| Crystal | Symmetry | System | Theory | Result |
|---|---|---|---|---|
| TaNi6Ga | Fm-3m | (100) surface | ML-RPBE | hydrogen adsorption energy calculated with the RPBE functional -0.66 eV |
| NdCo2Al8 (041) surface | Pbam, #55 | - | ML-BEEF-vdW, on RPBE's structures | BEEF-vdW oxygen adsorption energy E<sub>ads</sub> -1.95 eV |
| MgSc2Te4 | Pnma | (100) surface | an ML model of the study of adsorption in HSE06+D4 (starting from r²SCAN's structures) | adsorption energy ΔE_O calculated with HSE06+D4 0.41 eV |
| tetragonal Sc<sub>3</sub>MnPd<sub>12</sub>(001) surface | P4/mmm, no. 123 | - | ML-r2SCAN | adsorption energy E<sub>ads</sub> of S at the r2SCAN level -2.25 eV |
| monoclinic YMgZr<sub>3</sub>N<sub>5</sub>(100) surface | C2/m, no. 12 | - | ML-RPBE | hydrogen adsorption energy calculated with the RPBE functional -0.05 eV |
| PrRu2SiC (112) surface | Cmcm, #63 | - | ML-RPBE | hydrogen adsorption energy calculated with the RPBE functional -0.80 eV |
| Pt5In | Cmmm | (131) surface | an ML model of the study of adsorption in HSE06 (starting from r²SCAN's structures) | E<sub>ads</sub>(O) from HSE06 1.42 eV |
| rhombohedral CaLa<sub>8</sub>Bi<sub>7</sub>Te<sub>24</sub>(0001) surface | R3m, no. 160 | - | ML-RPBE | RPBE-calculated adsorption energy E<sub>ads</sub> for CO -0.02 eV |
| tetragonal Mg<sub>5</sub>Rh<sub>2</sub>Pd(001) surface | P4mm, no. 99 | - | an ML model of the study of adsorption in HSE06 (starting from r²SCAN's structures) | energy of adsorption of OH from the Heyd–Scuseria–Ernzerhof (HSE06) functional -1.48 eV |
| tetragonal VPd<sub>6</sub>Zn(201) surface | P4/mmm, no. 123 | - | an ML model of the study of adsorption in HSE06 (starting from r²SCAN's structures) | E<sub>ads</sub>(S) from HSE06 -2.05 eV |
| TiNi9Ga2 | P4/mmm | (104) surface | ML-r2SCAN | adsorption energy E<sub>ads</sub> of O at the r2SCAN level -1.07 eV |
| trigonal CaAg<sub>8</sub>Bi<sub>3</sub>(11-21) surface | P3m1, no. 156 | - | ML-r2SCAN | r²SCAN adsorption energy of NH<sub>3</sub> -0.93 eV |
| tetragonal Ba<sub>4</sub>ZnIn<sub>2</sub>(101) surface | I4/mmm, no. 139 | - | ML-r2SCAN | r²SCAN adsorption energy of OOH 1.47 eV |
| monoclinic MgAl<sub>4</sub>O<sub>7</sub>(100) surface | C2/c, no. 15 | - | ML-RPBE | hydrogen adsorption energy calculated with the RPBE functional 1.88 eV |
| orthorhombic Cu<sub>5</sub>Ni<sub>2</sub>Pd(001) surface | Immm, no. 71 | - | ML-RPBE | hydrogen adsorption energy calculated with the RPBE functional -0.24 eV |
| Li9Mg3Zr6Sc2Ge3 | R3 | (11-20) surface | ML-RPBE | nitrogen adsorption energy calculated with the RPBE functional -2.30 eV |